Properties predicted by machine learning for materials that may not exist (not calculations).

amorphous In64Si18La18 oxide by ML-r2SCAN+rVV10 (remark: a learned potential made the glass) => material density 6.03 g cm⁻³
Ba4SrTe5 in R-3m, (01-12) surface by ML-RPBE => H adsorption energy (RPBE) 1.25 eV
Cr₅Al₈Li₄P₄O₂₉ in P2₁ by ML-DFT-HSE06 => estimated bandgap energy 3.31 eV
Zn(0001) on WO3(−101) (monoclinic tungsten trioxide structure) by ML-r2SCAN+rVV10 with HSE06 band edges => φBn 0.11 eV